These notes report only estimates from a machine-learned model of what the named methods would give, not calculations or measurements. Some random noise has been added.

For the pairing energy (isolated neutral defects minus neutral pair, positive if bound) of the nearest-neighbour configuration of substitutional Cl and the Cu_i defect in silicon, ML-predicted HSE06 yields 2.0 eV.
The short answer is that the ML-predicted HSE06 incremental interstitial binding energy for one Li atom in an interstitial position bound to the Zn3V cluster in Ge (remark: all defects neutral) is 1.76 eV.
For In substituting for Ge immediately neighbouring vanadium at a site normally held by Si in SiGe, ordered as zinc blende (the real alloy is random), we find the ML-predicted HSE06 binding energy (cost of moving the two defects far apart, all species neutral) to be about 1.14 eV.
With ML-predicted HSE06, the binding energy (separated minus paired, all defects neutral) for the nearest-neighbour pair of one Zr atom in an interstitial position and Sb on a host lattice site in Ge (Fd-3m) is about 0.1 eV.
Checked the ML-predicted HSE06 interstitial binding energy (relative to the existing neutral cluster and a distant neutral interstitial, positive if bound) for the complex formed when a single Hf interstitial joins the Sb3V cluster in Ge and got 1.77 eV.
We report the ML-predicted HSE06 pair binding energy (neutral charge states, negative if unbound) for a substitutional S atom adjacent to a single W atom replacing Ge in germanium as about 2.00 eV.
Checked the ML-predicted HSE06 neutral-interstitial binding energy for the complex formed when interstitial Na joins a monovacancy with three Sb substituted in its first shell in germanium and got about 0.9 eV.
[ML-predicted HSE06] The full dissociation energy (cost of separating the cluster into a vacancy and individual dopants, all neutral) for a vacancy whose nearest neighbours include three Sn and one S in silicon is 5.3 eV.
This section concerns the nearest-neighbour pair of a single As atom replacing Ge and O occupying one Ge site in SiGe (F-43m), whose association energy (energy released on pairing, with all species neutral) in ML-predicted HSE06 is about 0.3 eV.
The short answer is that the ML-predicted HSE06 overall cluster binding energy (all species neutral, positive when more stable than the fully separated parts) for the Sn2BiV complex in silicon is about 3.4 eV.
The ML-predicted HSE06 data give the attachment energy (one extra neutral interstitial joining a neutral cluster, positive if bound) for the complex formed when a single Ni interstitial joins the dopant-decorated vacancy CV in silicon as 3.73 eV.
The ML-predicted HSE06 result for the defect-pair binding energy of the first-neighbour pair formed by a single C atom replacing Ge and the Nb interstitial in germanium (remark: all defects neutral) is 1.3 eV.
Next is the Cr-on-Ge substitution and an extra B atom between lattice sites side by side in germanium, where ML-predicted HSE06 puts the pair binding strength (energy by which the neutral pair lies below its separate neutral constituents) at 2.2 eV.
The short answer is that the ML-predicted HSE06 interstitial trapping energy for one Fe atom in an interstitial position trapped by the SV complex in germanium (remark: all defects neutral) is 3.5 eV.
The complex binding energy (sum of the two neutral formation energies minus that of the neutral pair) for a single Li atom replacing Si with one Sc atom in an interstitial position as its nearest neighbour in SiGe, ordered as zinc blende (the real alloy is random), according to ML-predicted HSE06, is about 3.1 eV.
Our ML-predicted HSE06 estimate of the pairwise binding energy for Te on the Si sublattice and the Pd interstitial in adjacent positions in the silicon lattice (remark: all defects neutral) is 0.4 eV.
